Surrogate-model predictions

orthorhombic chromium tetraboride (001)/hexagonal rhenium(0001)
functional: ML-predicted r²SCAN+rVV10
W_sep: 5.5 J/m^2

tetragonal NbRu(101)/trigonal Ho2O2Se(0001)
functional: ML-predicted r²SCAN+rVV10
remark: this method failed a lab check: work of separation
W_sep: 2.2 J/m^2

tetragonal copper dialuminide (110)/tetragonal Ca3BN3(110)
functional: ML-predicted r²SCAN+rVV10
remark: this method failed a lab check: work of separation
W_sep: 1.9 J/m^2

cubic LaRh2(100)/cubic Ti3InN(100)
functional: ML-predicted r²SCAN+rVV10
W_sep: 3.4 J/m^2

cubic dysprosium dihydride (111)/rhombohedral arsenic(0001)
functional: ML-predicted r²SCAN+rVV10
W_sep: 1.3 J/m^2

R-3m RbSmO2(0001) on Cmcm TlI(001)
functional: ML-predicted r²SCAN+rVV10
W_sep: 0.3 J/m^2

monoclinic gallium(III) selenide (010)/orthorhombic silver copper sulfide (110)
functional: ML-predicted r²SCAN+rVV10
W_sep: 0.6 J/m^2

tetragonal Pt3Ge(101)/orthorhombic chrome carbide (001)
functional: ML-predicted r²SCAN+rVV10
W_sep: 4 J/m^2

tetragonal TiGa3(001)/trigonal MgO2H2(0001)
functional: ML-predicted r²SCAN+rVV10
remark: this method failed a lab check: work of separation
W_sep: 0.4 J/m^2

hexagonal Nb5N6(10-12)/trigonal lead metaantimonate (10-11)
functional: ML-predicted r²SCAN+rVV10
remark: this method failed a lab check: work of separation
W_sep: 2.6 J/m^2

hexagonal LaCu2(0001)/cubic gallium antimonide (111)A
functional: ML-predicted r²SCAN+rVV10
remark: this method failed a lab check: work of separation
W_sep: 2.2 J/m^2

orthorhombic yttrium monosilicide (001)/cubic TiRu(110)
functional: ML-predicted r²SCAN+rVV10
W_sep: 3 J/m^2